Estimated by a model fitted to DFT

[surrogate HSE06] wurtzite AlN, substitutional Na on the Al sublattice next to Zn in place of one Al atom (remark: shallow levels aren't counted): (-1/-2) level measured from the valence band maximum = 1.7 eV
[ML-HSE06] wurtzite GaN [P63mc], nearest-neighbor pair of a F_i interstitial and Si replacing a N atom (remark: shallow levels aren't counted): +4/+2 transition level relative to the CBM (downward) = 2.68 eV
[ML-estimated HSE06] monoclinic HfO2, As substituting for Hf paired with a single N interstitial at nearest-neighbour distance: binding energy for E_F pinned at mid-gap = 1.36 eV
[surrogate HSE06] rutile TiO2, Zn on Ti's site next to interstitial H (remark: shallow levels aren't counted): (-1/-2) level measured from the valence band maximum = 3.3 eV
[ML-HSE06] α-quartz SiO2, H at an interstitial site adjacent to the V_Si defect: binding energy (positive if they attract) (v_Si(0) + H_i(+1) → v_Si–H_i(+1)) = 1.47 eV
[surrogate HSE06] 4H-SiC, S at a site normally held by C directly beside S occupying one C site: reaction energy gain for S_C(+2) + S_C(+2) → S_C–S_C(+4) = -1.84 eV
[ML-predicted HSE06] α-Al2O3, Li interstitial paired with the N_O substitutional defect at nearest-neighbour distance (remark: shallow levels aren't counted): location of ε(+2/+1) above the valence band edge = 0.95 eV
[ML-predicted HSE06] bulk hexagonal BN, complex of one C atom in place of a host N atom and an extra Li atom between lattice sites at nearest-neighbour separation (remark: shallow levels aren't counted): transition level above valence band (+1/0) = 0.85 eV
[ML-estimated HSE06] zincite (ZnO), nearest-neighbour configuration of the Cl_O substitutional defect and the Be interstitial (remark: shallow levels aren't counted): CBM-referenced depth of ε(+3/+1) = 0.21 eV
[ML-HSE06] quartz-type GeO2, nearest-neighbor pair of Te replacing an O atom and Fe substituting for Ge (remark: shallow levels aren't counted): transition level above valence band (+3/+2) = 0.48 eV
[surrogate DFT-HSE06] diamond cubic Si, vanadium interstitial complexed with substitutional Ca: binding energy (positive if they attract) (Ca_Si(0) + vanadium_i(+1) → Ca_Si–vanadium_i(+1)) = 1.66 eV
[ML-predicted HSE06] tetragonal SrTiO3, Si_Sr-V_Ti complex (remark: shallow levels aren't counted): +2/-2 ionization level above the VBM = 1.12 eV
[ML-estimated HSE06] monoclinic ZrO2, Sb_Zr-Se_O complex: Fermi-level-dependent binding energy at the conduction band's bottom = 0.41 eV
[estimated HSE06] fluorite CaF2, Mn at an interstitial site directly beside one W atom in place of a host Ca atom: binding energy (positive if they attract) (W_Ca(-1) + Mn_i(-1) → W_Ca–Mn_i(-2)) = 1.57 eV
[ML-estimated HSE06] bixbyite In2O3, P on In's site next to a vacancy of In: fixed-charge binding energy (q = +1) = 1.93 eV
[surrogate HSE06] β-Ga2O3 [C2/m], Al_Ga substitutional defect in the first coordination shell of an extra Co atom between lattice sites: fixed-charge binding energy (q = +1) = -0.04 eV
[ML-r2SCAN] HfZrO4, interstitial Fe [+3], ordered ferroelectric: diffusion barrier = 2.52 eV
[surrogate HSE06] cubic diamond (C), O on the C sublattice next to a single In atom replacing C (remark: shallow levels aren't counted): ε(+1/0) − E_V = 1.4 eV
[ML-predicted r2SCAN] Al, O atom at an interstitial site, fcc: hopping barrier for long-range diffusion = 0.91 eV
[ML-predicted r2SCAN] rock-salt ZrN, Al substituting N and migrating via a N vacancy: migration barrier = 4.1 eV
[ML-r2SCAN] orthorhombic YF3, Cu in interstitial configuration in the +1 charge state: rate-limiting migration barrier = 1.13 eV
[ML-r2SCAN] ZnTe, interstitial Ti atoms in charge state +3, zinc-blende: migration barrier = 1.4 eV
[ML-estimated HSE06] bulk 2H-WSe2, P on Se's site next to Ti on W's site: energy lowering upon pairing, P_Se(-1) + Ti_W(0) → P_Se–Ti_W(-1) = 0.06 eV
[ML-predicted HSE06] cassiterite (SnO2), 1NN complex of an interstitial C atom with the Ga-on-Sn substitution (remark: shallow levels aren't counted): ε(+3/+1) above the valence band maximum = 2.3 eV
[ML-estimated r2SCAN] GaSb [F-43m], Si migration by the interstitial mechanism, zinc-blende, charge 0: long-range migration barrier = 0.57 eV
[ML-predicted HSE06] zinc-blende InP, complex of boron at an indium site and a gallium atom occupying a phosphorus site: complex binding energy for total charge +2 = 0.94 eV
[ML-HSE06] zinc-blende GaAs [F-43m], Sc_Ga-Zn_Ga complex: energy gain upon Sc_Ga(0) + Zn_Ga(-1) → Sc_Ga–Zn_Ga(-1) = 0.01 eV
[ML-estimated HSE06] diamond-cubic Ge [Fd-3m], Be interstitial in the first coordination shell of one Cr atom in an interstitial position: binding energy (positive if they attract) (Fermi level at the valence band's top) = 0.24 eV